Estimated by a model fitted to DFT

Q: What does ML-estimated r2SCAN+rVV10 give for Fm-3m CdF₂(110) with an Im-3m Nb(110) overlayer (remark: this method failed a lab check: work of separation)?
A: The work of separation is 2.5 J/m².

Q: What does ML-estimated r2SCAN+rVV10 give for I4₁/a SrMoO₄(001) with a Pm-3m CsPbCl₃(100) overlayer?
A: The work of separation is 0.6 J/m².

Task: estimate the ML-estimated r2SCAN+rVV10 result for Fdd2 PdF₄(010) with a Fm-3m NaCl(100) overlayer.
Answer: work of separation 0.6 J/m²

Q: What does ML-estimated r2SCAN+rVV10 give for Pd(001) on AlPO4(10−12) (berlinite structure) (remark: this method failed a lab check: a work of adhesion's change between two substrates)?
A: The work of separation is 0.8 J/m².

Task: estimate the ML-estimated r2SCAN+rVV10 result for C2/m MnPS₃(001) with a Pnma PtSi(100) overlayer (remark: this method failed a lab check: work of separation).
Answer: work of separation 0.6 J/m²

Task: estimate the ML-estimated r2SCAN+rVV10 result for P3112 V6C5(0001) on P-62m TaN(10-10).
Answer: work of separation 4.7 J/m²

Q: What does ML-estimated r2SCAN+rVV10 give for Fm-3m Ca(111) with a Pbcn W₂C(010) overlayer?
A: The work of separation is 3 J/m².

Task: estimate the ML-estimated r2SCAN+rVV10 result for P63/mmc Hf2S(10-10) on Pm-3m KMgH3(110) (remark: this method failed a lab check: work of separation).
Answer: work of separation 1.4 J/m²

Task: estimate the ML-estimated r2SCAN+rVV10 result for I4/mmm Ca4As2O(001) on P-3m1 ZrS2(0001).
Answer: work of separation 0.7 J/m²

Task: estimate the ML-estimated r2SCAN+rVV10 result for P-6m2 ZrTe(11-20) with a Pm-3m NbIr₃(110) overlayer.
Answer: work of separation 3.5 J/m²

Task: estimate the ML-estimated r2SCAN+rVV10 result for Pm-3m TiRu(111) on P-3m1 BaMg2As2(0001) (remark: this method failed a lab check: work of separation).
Answer: work of separation 3.1 J/m²

Q: What does ML-estimated r2SCAN+rVV10 give for I-42d AgInS₂(101) with a Cmcm FeAl₆(100) overlayer (remark: this method failed a lab check: work of separation)?
A: The work of separation is 1.4 J/m².

Q: What does ML-estimated r2SCAN+rVV10 give for Pm-3m YAg(110) on Pm-3m ErMg(100)?
A: The work of separation is 2 J/m².

Q: What does ML-estimated r2SCAN+rVV10 give for Fm-3m Ac(110) with a Fm-3m Pt(100) overlayer?
A: The work of separation is 4.1 J/m².

Q: What does ML-estimated r2SCAN+rVV10 give for Fm-3m ThN(100) on P-3m1 Ag2BaS2(0001) (remark: this method failed a lab check: work of separation)?
A: The work of separation is 1.6 J/m².

Q: What does ML-estimated r2SCAN+rVV10 give for Pm-3n Mo3Si(100) on P-421c Pd4Se(100)?
A: The work of separation is 4.5 J/m².